Surrogate-model predictions (not first-principles results).

Calculations on O migration by the vacancy mechanism in Sr2NiO3 (Immm) (charge: -2, path: the easiest) with ML-r2SCAN on a learned potential's paths yield a migration barrier of 1.17 eV.
With ML-HSE06 on a learned potential's paths, we obtain for interstitial Cl diffusion in Fr2TlScCl6 (Fm-3m) (ion charge: -1, path: the easiest) a migration barrier of 0.34 eV.
With ML-r2SCAN on a learned potential's paths, we obtain for interstitial Ca diffusion in langasite-type calcium tantalum aluminum silicate (ion charge: 2, path: the easiest) a migration barrier of 0.52 eV.
With ML-HSE06 on a learned potential's paths, we obtain for migration of the Cd vacancy in Cd2BeO3 (P-42_1m) (ion charge: 2, path: the easiest) a migration barrier of 0.74 eV.
With ML-r2SCAN on a learned potential's paths, we obtain for migration of the vanadium vacancy in A15 V3Ni (path: the easiest) a migration barrier of 0.45 eV.
With ML-r2SCAN on a learned potential's paths, we obtain for migration of the Cu vacancy in CuGdO2 (R-3m) (ion charge: 1, path: the easiest) a migration barrier of 1.41 eV.
With ML-HSE06 on a learned potential's paths, we obtain for migration of the Al vacancy in CdAlSbS (Cc) (ion charge: 3, path: the easiest) a migration barrier of 1.22 eV.
Calculations on Zn migration by the interstitial mechanism in Zn3Sn3Sb2As4 (Fddd) (charge: 2, path: the easiest) with ML-r2SCAN on a learned potential's paths yield a migration barrier of 0.48 eV.
Calculations on migration of the O vacancy in lanthanum oxyselenide (I4/mmm) (ion charge: -2, path: the easiest) with ML-r2SCAN on a learned potential's paths yield a migration barrier of 0.82 eV.
With ML-r2SCAN on a learned potential's paths, we obtain for migration of the Al vacancy in titanium trialuminide (I4/mmm) (path: the easiest) a migration barrier of 1.00 eV.
With ML-r2SCAN on a learned potential's paths, we obtain for migration of the H vacancy in LiI·H2O (Cmcm) (ion charge: 1, path: the easiest) a migration barrier of 0.32 eV.
With ML-r2SCAN on a learned potential's paths, we obtain for migration of the Mn vacancy in Mn2TiS6 (C2/m) (ion charge: 3, path: the easiest) a migration barrier of 1.38 eV.
Calculations on Sr migration by the vacancy mechanism in SrCo2Ge2 (I4/mmm) (path: the easiest) with ML-r2SCAN on a learned potential's paths yield a migration barrier of 2.00 eV.
With ML-HSE06 on a learned potential's paths, we obtain for migration of the O vacancy in molybdenum dioxydichloride (Pmm2) (ion charge: -2, path: the easiest) a migration barrier of 0.78 eV.
With ML-r2SCAN on a learned potential's paths, we obtain for interstitial Ga diffusion in YGa2 (C2/m) (path: the easiest) a migration barrier of 0.43 eV.
Calculations on migration of the Pd vacancy in Pd2Cd3 (P4_132) (path: the easiest) with ML-r2SCAN on a learned potential's paths yield a migration barrier of 1.05 eV.
With ML-HSE06 on a learned potential's paths, we obtain for migration of the S vacancy in K2ScCrS4 (P2/m) (ion charge: -2, path: the easiest) a migration barrier of 1.25 eV.
Calculations on K migration by the interstitial mechanism in K3Li3P2 (R-3m) (charge: 1, path: the easiest) with ML-HSE06 on a learned potential's paths yield a migration barrier of 0.19 eV.
Calculations on Lu migration by the vacancy mechanism in LuPtO4 (I41/amd) (charge: 3, path: the easiest) with ML-r2SCAN on a learned potential's paths yield a migration barrier of 2.65 eV.
With ML-HSE06 on a learned potential's paths, we obtain for migration of the Fe vacancy in LuFe2Co (R-3m) (path: the easiest) a migration barrier of 1.18 eV.
With ML-r2SCAN on a learned potential's paths, we obtain for As migration by the vacancy mechanism in YAsO4 (I41/amd) (charge: 3, path: the easiest) a migration barrier of 1.79 eV.
With ML-HSE06 on a learned potential's paths, we obtain for Ba migration by the vacancy mechanism in Ba2Ta6O15(TeO3)2 (C2/m) (charge: 2, path: the easiest) a migration barrier of 2.78 eV.
With ML-r2SCAN on a learned potential's paths, we obtain for Au migration by the interstitial mechanism in NiAu (Pm-3m) (path: the easiest) a migration barrier of 0.20 eV.
Calculations on interstitial O diffusion in Ca2CuHgO4 (P4/mmm) (ion charge: -2, path: the easiest) with ML-r2SCAN on a learned potential's paths yield a migration barrier of 0.97 eV.